formula & symmetry & system & functional & remark & result \\
\hline
cubic BaSnO$_3$ (100) covered by cubic HoNiSb (110), coincidence cell 2 & - & - & ML-r²SCAN+rVV10 & this method failed a lab check & work of separation 2.13 J/m² \\
tungsten & - & dilute limit of Zn doping & ML-r²SCAN & - & heat of solution from its element 1.23 eV \\
Cs2Mg2SnTe4 & C2/m & Te vacancy & ML-HSE06 & further charges may be stable & transition level above valence band (0/-1) 1.60 eV \\
glassy SiN$_{0.613}$ (2.952 g/cm3) & - & - & ML-r²SCAN+rVV10 & a learned potential made the glass & formation energy -0.55 eV/atom \\
BaFH3 & Pm-3m & - & ML-r²SCAN & - & formation energy -1.40 eV/atom \\
Ta2AlGaBi2Sb2O16 & Cm & - & ML-r²SCAN & - & bulk modulus 157 GPa \\
tetragonal Dy$_2$O$_2$Te (101)/rhombohedral MgTiO$_3$ (01$\bar{1}$2) interface, coincidence cell 2 & - & - & ML-r²SCAN+rVV10 with HSE06 band edges & 4f levels left out & valence offset (film less substrate) 3.43 eV \\
glassy zirconium potassium oxide (Zr$_{0.75}$K$_{0.25}$O$_{1.625}$) & - & - & ML-r²SCAN+rVV10 & a learned potential made the glass & Young's modulus 94 GPa \\
amorphous La0.8P0.2O1.7 on 4H-SiC & - & - & ML-r²SCAN with hybrid band edges & a learned potential made the glass; this method failed a lab check & electron barrier 1.13 eV \\
glassy hafnium aluminum silicon oxide (Hf$_{0.63}$Al$_{0.26}$Si$_{0.11}$O$_{1.87}$) & - & - & ML-r²SCAN+rVV10 & a learned potential made the glass & formation energy -3.52 eV/atom \\
NaSi$_2$P$_3$ & No. 15 & - & ML-r²SCAN & - & bulk modulus 51.0 GPa \\
junction between LaScO$_3$ and La$_{0.5}$Y$_{0.5}$Sc$_{0.5}$In$_{0.5}$O$_3$, strained to PrScO$_3$ (001) & - & - & an ML model of a dielectric-dependent hybrid + spin-orbit coupling & this method failed a lab check & hole barrier from the first layer into the second 0.02 eV \\